A fitted model's guesses for known or invented materials.

We ran ML-HSE06 on a learned potential's paths on Zn migration by the interstitial mechanism in Ca2ZnSb2 in Ibam (charge: 2, path: the easiest) and found that its diffusion energy barrier is 0.63 eV.